* ordered ZnSe0.75Te0.25 (P-43m), native Se interstitial, at the defect's most favorable μ limit: ML-r2SCAN with HSE06 band edges (remark: further charges may be stable) defect formation energy at the valence band maximum (q = +2) 2.23 eV